Hf3TiTl6NiO12 in P6_3/mmc, substitutional promethium impurity at the nickel site, at the defect's most favorable μ limit by ML-r²SCAN with HSE06 band edges (remark: further charges may be stable) -> defect formation energy of the 0 charge state for EF at the valence band edge 2.60 eV
SrMg3TiN4 in I4_1/a, substitutional silicon impurity at the nitrogen site, at the defect's most favorable μ limit by ML-r²SCAN with HSE06 band edges (remark: further charges may be stable) -> defect formation energy of the 0 charge state for EF at the valence band edge 3.89 eV
double perovskite Cs2NaErBr6, bromine self-interstitial, at the defect's most favorable μ limit by ML-r²SCAN+rVV10 with HSE06 band edges (remark: further charges may be stable) -> defect formation energy of the 0 charge state for EF at the valence band edge 2.07 eV
BaCu2SiSeS3 in P1, substitutional sodium impurity at the barium site, at the defect's most favorable μ limit by ML-r²SCAN with HSE06 band edges (remark: further charges may be stable) -> defect formation energy of the 0 charge state for EF at the valence band edge 0.66 eV
Ag2CdGeTeSe3 in Cm, substitutional lanthanum impurity at the silver site, at the defect's most favorable μ limit by ML-r²SCAN+rVV10 with HSE06 band edges (remark: further charges may be stable) -> defect formation energy of the 0 charge state for EF at the valence band edge 2.57 eV
Ga4AlSb5 in R3m, substitutional magnesium impurity at the gallium site, at the defect's most favorable μ limit by ML-r²SCAN+rVV10 with HSE06 band edges (remark: further charges may be stable) -> defect formation energy of the 0 charge state for EF at the valence band edge 0.80 eV
LiNaGeO3 in P2_1/c, substitutional zinc impurity at the sodium site, at the defect's most favorable μ limit by ML-r²SCAN with HSE06 band edges (remark: further charges may be stable) -> defect formation energy of the 0 charge state for EF at the valence band edge 1.88 eV
Lu5GaS9 in P-1, substitutional magnesium impurity at the gallium site, at the defect's most favorable μ limit by ML-r²SCAN with HSE06 band edges (remark: further charges may be stable) -> defect formation energy of the 0 charge state for EF at the valence band edge 1.51 eV
K7Ta2Ag7Te12 in Pc, Mo on Ta's site, in the growth that favours it most by ML-r²SCAN with HSE06 band edges (remark: further charges may be stable) -> defect formation energy of the 0 charge state for EF at the valence band edge 0.75 eV
NdSc3Se6 in P2_1/m, substitutional zirconium impurity at the neodymium site, at the defect's most favorable μ limit by ML-r²SCAN with HSE06 band edges (remark: further charges may be stable) -> defect formation energy of the 0 charge state for EF at the valence band edge 0.69 eV
NaSmSe2 in R-3m, C on Se's site, in the growth that favours it most by ML-r²SCAN+rVV10 with HSE06 band edges (remark: further charges may be stable) -> defect formation energy of the 0 charge state for EF at the valence band edge 3.43 eV
InGaP2 in R3m, Tl on Ga's site, in the growth that favours it most by ML-r²SCAN with HSE06 band edges (remark: further charges may be stable) -> defect formation energy of the 0 charge state for EF at the valence band edge 0.39 eV
CdScPSe in R3m, Si on P's site, in the growth that favours it most by ML-r²SCAN+rVV10 with HSE06 band edges (remark: further charges may be stable) -> defect formation energy of the 0 charge state for EF at the valence band edge 2.12 eV
MgZn3TeS3 in Cm, substitutional fluorine impurity at the tellurium site, at the defect's most favorable μ limit by ML-r²SCAN+rVV10 with HSE06 band edges (remark: further charges may be stable) -> defect formation energy of the 0 charge state for EF at the valence band edge 2.35 eV
CaYAgSe3 in Cmcm, Ca on Ag's site, in the growth that favours it most by ML-r²SCAN+rVV10 with HSE06 band edges (remark: further charges may be stable) -> defect formation energy of the 0 charge state for EF at the valence band edge 3.35 eV
YSc3Se6 in P2_1/m, substitutional bromine impurity at the selenium site, at the defect's most favorable μ limit by ML-r²SCAN with HSE06 band edges (remark: further charges may be stable) -> defect formation energy of the 0 charge state for EF at the valence band edge -0.01 eV
Ba3GaSb3 in Cmce, substitutional tin impurity at the antimony site, at the defect's most favorable μ limit by ML-r²SCAN+rVV10 with HSE06 band edges (remark: further charges may be stable) -> defect formation energy of the 0 charge state for EF at the valence band edge 0.92 eV
Cd3ZnTe4 in P-43m, substitutional nitrogen impurity at the tellurium site, at the defect's most favorable μ limit by ML-r²SCAN+rVV10 with HSE06 band edges (remark: further charges may be stable) -> defect formation energy of the 0 charge state for EF at the valence band edge 3.35 eV
HgBeS2 in I-42d, vacancy on the sulfur sublattice, at the defect's most favorable μ limit by ML-r²SCAN with HSE06 band edges (remark: further charges may be stable) -> defect formation energy of the 0 charge state for EF at the valence band edge 1.65 eV
Hg3BeS4 in Pmn21, N on S's site, in the growth that favours it most by ML-r²SCAN+rVV10 with HSE06 band edges (remark: further charges may be stable) -> defect formation energy of the 0 charge state for EF at the valence band edge 3.86 eV
Sr2In2O5 in C2/m, hydrogen interstitial, at the defect's most favorable μ limit by ML-r²SCAN with HSE06 band edges (remark: further charges may be stable) -> defect formation energy of the 0 charge state for EF at the valence band edge 1.45 eV
Ca5OS4 in I-4m2, interstitial S, in the growth that favours it most by ML-r²SCAN with HSE06 band edges (remark: further charges may be stable) -> defect formation energy of the 0 charge state for EF at the valence band edge 1.88 eV
Ag2CdGeTeS3 in Cm, sulfur antisite on the tellurium site, at the defect's most favorable μ limit by ML-r²SCAN+rVV10 with HSE06 band edges (remark: further charges may be stable) -> defect formation energy of the 0 charge state for EF at the valence band edge -0.05 eV
Ag2CdSnSeS3 in Cm, copper interstitial, at the defect's most favorable μ limit by ML-r²SCAN+rVV10 with HSE06 band edges (remark: further charges may be stable) -> defect formation energy of the 0 charge state for EF at the valence band edge 1.31 eV